Surrogate-model predictions for real and hypothetical materials (not first-principles results):

[ML-r²SCAN] Pb5Sb2Te (P4/mmm): shear modulus G = 18.8 GPa
[ML-r²SCAN] SrIn2Ge (P4/mmm): shear modulus G = 22.5 GPa
[ML-r²SCAN] InNdPt2 (Fm-3m): shear modulus G = 20.6 GPa
[ML-r²SCAN] Pt9Ru3Y4 (Pm-3m): shear modulus G = 77 GPa
[ML-r2SCAN+rVV10] SrS2 (C2/c): shear modulus G = 20.3 GPa
[ML-r²SCAN] La2O9W2 (P4bm): shear modulus G = 51 GPa
[ML-r²SCAN] Ge3Ho3Ir2 (Cmcm): shear modulus G = 62 GPa
[ML-r2SCAN+rVV10] SrNi (Fm-3m): shear modulus G = 14.8 GPa
[ML-r²SCAN] AgScSn6 (P4/mmm): shear modulus G = 11.9 GPa
[ML-r²SCAN] C2Nb2V (C2/c): shear modulus G = 130 GPa
[ML-r2SCAN+U] Au3Lu5O12 (I2_13): shear modulus G = 55 GPa
[ML-r²SCAN] BaNd2Se4 (P-1): shear modulus G = 23.2 GPa
[ML-r2SCAN+rVV10] ReSe2Zn (P4/mmm): shear modulus G = 50 GPa
[ML-r2SCAN+rVV10] Ag2Ga2MnSe7Si (Cm): shear modulus G = 16.5 GPa
[ML-r2SCAN+U] MnO7P2 (P2_1): shear modulus G = 57 GPa
[ML-r²SCAN] GaOSr (P6_3/mmc): shear modulus G = 44.3 GPa
[ML-r2SCAN+rVV10] K2Mg7Te8 (P-4m2): shear modulus G = 12.6 GPa
[ML-r²SCAN] AuGaPd2Y4 (R-3m): shear modulus G = 31.9 GPa
[ML-r²SCAN] Cd2Mn5Si (I4/mmm): shear modulus G = 52 GPa
[ML-r2SCAN+rVV10] Hf6Be2PbNb4Te2 (Cmmm): shear modulus G = 58 GPa
[ML-r2SCAN+rVV10] NaYb2F7 (Cmm2): shear modulus G = 40.6 GPa
[ML-r²SCAN] Li3AlV2O8 (C2/c): shear modulus G = 53 GPa
[ML-r²SCAN] RbBaHf6N9 (C2): shear modulus G = 66 GPa
[ML-r²SCAN] CrFe4Ga2Nb (P4/mmm): shear modulus G = 67 GPa